# Neural-network predictions for materials that may not exist (not simulated directly)

- Se1 Sn1 Zr1 [P4/nmm]: ML-r²SCAN absorption of a small sphere in water (400 to 700 nm) 11 μm²/μm³
- Ag3 Ga8 Y3 [Immm]: ML-r²SCAN absorption of a small sphere in water (400 to 700 nm) 10 μm²/μm³
- B2 Mg2 Pt9 Rh1 W3 [Cm]: ML-r²SCAN absorption of a small sphere in water (400 to 700 nm) 11 μm²/μm³
- Ge1 Sb2 Zr6 [P6̄2m]: ML-r²SCAN absorption of a small sphere in water (400 to 700 nm) 17 μm²/μm³